Q: What does ML-r²SCAN give for the β-Ga2O3(001)/ZrB2 interface?
A: The interface energy is -0.32 J/m².